{"formula": "amorphous SrO-SiO₂ (molar ratio 86:14)", "xc": "ML-r2SCAN with HSE06's shift", "remark": "a learned potential made the glass; this method failed a lab check", "estimated Tauc optical gap [eV]": 4.1}
{"formula": "GeO₂ (100) (P4₂/mnm) deposited on ZnSe (110) (F-43m)", "xc": "ML-r2SCAN+rVV10", "remark": "this method failed a lab check", "interface separation energy [J/m²]": 0.3}
{"formula": "In₂AsP (001) with a Ni₃Al overlayer", "xc": "ML-r2SCAN with HSE06 band edges", "remark": "this method failed a lab check", "n-type Schottky barrier height [eV]": 0.0}
{"formula": "LaNi₆In₆ (015)", "sg": "Immm, No. 71", "xc": "ML-r2SCAN", "vacuum work function [eV]": 3.9}
{"formula": "Cs5K5Na2Ti4O14", "sg": "Pc", "case": "(101) surface", "xc": "ML-r2SCAN", "surface formation energy [J/m²]": 0.4}
{"formula": "Na₁₃Pb₂", "sg": "P-1, No. 2", "xc": "ML-r2SCAN", "incompressibility [GPa]": 10}
{"formula": "ZnO (0001) with a V₅Si₃ overlayer", "xc": "ML-r2SCAN", "γ_int [J/m²]": 0.3}
{"formula": "CoTi₇O₁₆", "sg": "P1, No. 1", "xc": "ML-r2SCAN", "estimated band-gap energy [eV]": 0.7}